Estimated by a model fitted to DFT

zinc-blende GaAs [F-43m], F on As's site next to Na on Ga's site; ML-estimated hybrid DFT (HSE06); association energy for F_{As}^2+ + Na_{Ga}^2- ⇌ (F_{As}–Na_{Ga})^0 (positive if bound) 2.56 eV
4H-SiC [P63mc], N_{i}-Cu_{i} associate; estimated hybrid DFT (HSE06); association energy for neutral pair from neutral constituents (positive if bound) 2.46 eV
wurtzite AlN, H_{i}-Ni_{Al} associate; estimated hybrid DFT (HSE06); association energy for Ni_{Al}^0 + H_{i}^1+ ⇌ (Ni_{Al}–H_{i})^1+ (positive if bound) 0.43 eV
β-Ga2O3 [C2/m], Fe on Ga's site next to Te on O's site; surrogate hybrid DFT (HSE06); association energy for Fe_{Ga}^0 + Te_{O}^4+ ⇌ (Fe_{Ga}–Te_{O})^4+ (positive if bound) 0.37 eV
diamond-cubic Ge, N_{Ge}-Mo_{Ge} associate; ML-predicted hybrid DFT (HSE06); association energy for Mo_{Ge}^1+ + N_{Ge}^0 ⇌ (Mo_{Ge}–N_{Ge})^1+ (positive if bound) 1.77 eV
monoclinic HfO2, Mn_{i}-H_{i} associate; ML-estimated hybrid DFT (HSE06); association energy for neutral pair from neutral constituents (positive if bound) 2.13 eV
cubic Y2O3, O_{i}-Ni_{Y} associate; ML-predicted hybrid DFT (HSE06); association energy for Ni_{Y}^3- + O_{i}^2- ⇌ (Ni_{Y}–O_{i})^5- (positive if bound) -1.24 eV
baddeleyite (ZrO2), Sc_{Zr}-Ba_{Zr} associate; ML-estimated hybrid DFT (HSE06); association energy for neutral pair from neutral constituents (positive if bound) 1.03 eV
periclase (MgO), C_{i}-Zr_{Mg} associate; ML-hybrid DFT (HSE06); association energy for Zr_{Mg}^2+ + C_{i}^1+ ⇌ (Zr_{Mg}–C_{i})^3+ (positive if bound) -0.76 eV
cuprite Cu2O, F_{i}-Lu_{Cu} associate; ML-hybrid DFT (HSE06); association energy for neutral pair from neutral constituents (positive if bound) 2.43 eV
ZrSiO4 [I41/amd], Cu on Si's site next to N on O's site; ML-estimated hybrid DFT (HSE06); association energy for Cu_{Si}^2- + N_{O}^0 ⇌ (Cu_{Si}–N_{O})^2- (positive if bound) 0.75 eV
theta-Al2O3 [C2/m], Ti_{Al}-Ga_{Al} associate; ML-predicted hybrid DFT (HSE06); association energy for EF at the VBM (positive if bound) 0 eV
α-quartz SiO2 [P3221], Fe on Si's site next to Zr on Si's site; surrogate hybrid DFT (HSE06); association energy for Fe_{Si}^1+ + Zr_{Si}^0 ⇌ (Fe_{Si}–Zr_{Si})^1+ (positive if bound) 0.33 eV
2H-WSe2 [P63/mmc], vacancy of W next to interstitial vanadium (V, which isn't a vacancy); ML-estimated hybrid DFT (HSE06); association energy for V_{W}^2- + vanadium_{i}^0 ⇌ (V_{W}–vanadium_{i})^2- (positive if bound) 2.95 eV
wurtzite GaN [P63mc], Mg_{Ga}-I_{N} associate; ML-predicted hybrid DFT (HSE06); association energy for EF at the VBM (positive if bound) 1.31 eV
c-Si, Cl_{i}-C_{i} associate; ML-hybrid DFT (HSE06); association energy for C_{i}^0 + Cl_{i}^1+ ⇌ (C_{i}–Cl_{i})^1+ (positive if bound) 1.6 eV